Surrogate-model predictions

monoclinic hafnium oxide in #14, Fe-Lu pair (Fe_i–Lu_Hf) / estimated HSE06 (remark: shallow levels aren't counted) / trap level E_t − E_v (−2/−3) 5.67 eV
SiC (silicon carbide) in #186, vacancy-assisted diffusion of substitutional Mg on C sites, 4H, 4- charge state / estimated r2SCAN / migration barrier 4.31 eV